Predictions of a model fitted to DFT for known or invented materials (not first-principles results).

| compound | functional | remark | valence band lineup (film measured from the substrate) [eV] |
|---|---|---|---|
| I41/a BaWO4(001) on Ibam SiSe2(010) | ML-r2SCAN+rVV10 with HSE06 band edges | - | -1.58 |
| Cmc21 K2Se3(010) on Fd-3m MgSc2Se4(100) | ML-r2SCAN+rVV10 with HSE06 band edges | - | 0.36 |
| InGaP2(112) (P-4m2) [zincblende (110)] deposited on TiO2(100) (P42/mnm) | ML-r2SCAN+rVV10 with HSE06 band edges | - | 2.52 |
| Fm-3m PbS(100) on P4/mmm TlAlF4(001) | ML-r2SCAN+rVV10 with HSE06 band edges | - | 2.55 |
| Si3Ge(112) (P-4m2) [diamond structure (110)] deposited on CaS(100) (Fm-3m) | ML-r2SCAN+rVV10 with HSE06 band edges | - | 2.13 |
| P63mc MgTe(10-10) on P63/mmc MoSe2(0001) | ML-r2SCAN+rVV10 with HSE06 band edges | - | -0.43 |
| CdSnAs2(100) (I-42d) deposited on MgAl2C2(0001) (P-3m1) | ML-r2SCAN+rVV10 with HSE06 band edges | - | 0.27 |
| Fm-3m CrN(100) on Fm-3m PbS(110), fit 3 | ML-r2SCAN+rVV10 with HSE06 band edges | - | -0.12 |
| ScVO4(101) (I41/amd) deposited on Ba3In2O6(001) (I4/mmm) | ML-r2SCAN+rVV10 with HSE06 band edges | - | -1.37 |
| Pmc21 AlInN2(110) [wurtzite (10-10)] on F-43m BN(100) | ML-r2SCAN+rVV10 with HSE06 band edges | - | -0.65 |
| Pnnm RuP2(101) on I-42d CuBS2(101) | ML-r2SCAN+rVV10 with HSE06 band edges | - | 0.42 |
| R-3c Al2O3(01-12) on Pbam Bi2Al4O9(010) | ML-r2SCAN+rVV10 with HSE06 band edges | - | -0.71 |
| SrCN2(01-12) (R-3m) deposited on Cu3VS4(110) (P-43m) | ML-r2SCAN+rVV10 with HSE06 band edges | - | -0.73 |
| NaErS2(0001) (R-3m) deposited on GeAsSe(001) (Pnna) | ML-r2SCAN+rVV10 with HSE06 band edges | 4f levels left out | 1.41 |
| LaScO3(100) (Pnma) deposited on Bi2O2Se(103) (I4/mmm) | ML-r2SCAN+rVV10 with HSE06 band edges | - | -1.72 |
| P-4m2 HgCdTe2(001) [zincblende (100)] on Pnma GeSe(001) | ML-r2SCAN+rVV10 with HSE06 band edges | - | -0.20 |